* UO2Br (space group Cmcm, #63): ML-r2SCAN low-frequency dielectric constant 16.1
* LiVO2(OH)2 (space group P1): ML-HSE06 estimated band gap 4.83 eV
* β-AlGaO3–β-(Al0.75In0.25)2O3 heterointerface, coherently strained to (010)-oriented β-Al0.5Ga1.5O3: an ML model of a dielectric-dependent hybrid + SOC (remark: this method failed a lab check) CBO (β-Al1.5In0.5O3 relative to β-AlGaO3) -0.37 eV
* AgPt gate on a-SiO2: ML-r2SCAN (remark: a learned potential made the glass; this method failed a lab check) effective work function 4.09 eV
* Zr3PdS (space group Cmcm, #63): ML-r2SCAN ΔEf -1.05 eV/atom
* Ra2VO2N2K (space group Pnma, #62): ML-r2SCAN+D4 ΔEf -1.88 eV/atom
* CsRh3S5 (space group C2/m, #12): ML-r2SCAN shear modulus G 39.7 GPa
* CuInTiSe3 (space group P21/m): ML-r2SCAN ΔEf -0.80 eV/atom
* Lu2Mg3O6 (space group Fddd, #70): ML-r2SCAN+rVV10 average electron effective mass 0.42 m0
* K3DySb2O6 (space group P-3m1, #164): ML-r2SCAN mean κ_lat at 300 K with no phonon–isotope scattering (r2SCAN phonon BTE) 2.35 W m⁻¹ K⁻¹
* Sr0.5Pb0.5Zr0.75Ti0.25O3/NaSbO3 on Ba0.5Pb0.5TiO3(001): an ML model of a dielectric-dependent hybrid + SOC (remark: this method failed a lab check) CBO (NaSbO3 relative to Sr0.5Pb0.5Zr0.75Ti0.25O3) -2.16 eV
* CsPbPO4 (space group Pnma, #62): ML-r2SCAN bulk modulus K 29.7 GPa
* K3In(O2)3 (21-31) (space group R32, #155): ML-r2SCAN valence band maximum below the vacuum level 3.14 eV
* amorphous Ge–Si–Se (24 at.% Ge, 13 at.% Si and 63 at.% Se): an ML model of a learned potential mass density (ρ) 3.81 g cm⁻³
* SnTe (01-15) (space group R-3m, #166): ML-r2SCAN+rVV10 valence band maximum below the vacuum level 4.27 eV
* C20H24N4O8 (12-1) (space group P-1, #2): ML-r2SCAN+rVV10 surface energy 0.20 J/m2